Estimates, from a fitted model

For each compound: ML-estimated band gap [electron volts]; ML-estimated formation enthalpy [eV per atom]; ML-estimated Debye temperature Θ_D [kelvins]; ML-estimated average atomic volume [Å³/atom]; ML-estimated highest phonon frequency [cm⁻¹]
CsSmSiSe4: 2.66 -1.5 166 30.7 422
Tl2Te2.2S0.8: 0.79 -0.19 115 31.6 259
Cd3Mn2Te5: 1.89 -0.50 157 32.0 180
P63mc NiMnMo3O8: 1.40 -1.9 448 10.99 803
Ge0.35S0.2Sr0.65Se0.8: 2.02 -1.6 234 27.6 286
WDy3O7: 2.03 -3.4 402 13.11 825
Br4H8N2Zn: 4.64 -0.69 203 15.23 2627
Y2Hf3Sn3Te15: 0.35 -0.8 175 31.1 199
Cu1.92Zn0.98Ge0.153As0.027Si0.85Se4: 1.95 -0.49 271 21.4 420
Cu1.5Fe0.5O: 1.76 -0.73 276 12.28 547
HgNd2S4: 2.06 -1.8 217 24.9 327
CuTiGeS4: 0.69 -0.9 336 18.43 406
VLuTeO6: 3.05 -2.4 330 13.31 937
Ni0.85V1.97As0.03Se4: 0.33 -0.75 272 17.89 302
Mn0.96Ni0.04O: 3.74 -2.0 502 10.99 346
Al0.85Fe0.15F3: 5.43 -3.7 574 11.59 712
GaAs0.8Sb0.2: 0.96 -0.36 321 23.8 264
InAg1.75Sb5.75Te0.44Se10.56: 0.91 -0.26 173 26.4 219
RbBSe2S6: 2.62 -0.43 181 25.1 810
F-43m Ga0.92Al0.08P: 2.29 -0.54 442 20.3 416
Na3Sr2Ga5CO13: 4.36 -2.3 378 13.54 1157
AgRb2PO4: 3.61 -2.0 224 17.85 1080
columbite CdNb2O6: 3.80 -2.6 424 12.18 863
Pb2SnEuSe2S3: 1.23 -0.9 186 26.6 262
Sn2W0.97Te0.03O5: 2.60 -1.8 225 16.71 920
TbRbCs2Cl6: 6.60 -2.5 156 36.3 274
Ge0.33TePb0.67: 0.39 -0.31 171 31.4 81.0
CrCu3BaS4: 1.36 -0.9 271 19.28 408
Al0.99Ga0.01C2H6TeBr3 (Pbcm, #57): 3.02 -0.44 159 18.00 2951
ISnSe: 1.71 -0.39 134 33.1 225
LiYTe4O10: 3.96 -1.7 284 15.40 799
Rb4FeSn3I12: 1.42 -1.0 118 42.3 159